Estimates for ideal, clean interfaces

crystal & theory & remark & ideal work of separation [J m-2] \\
\hline
P-6m2 TaN(10-10) on P42/nmc ZrO2(001) & estimated r2SCAN+rVV10 & this method failed a lab check: work of separation & 0.8 \\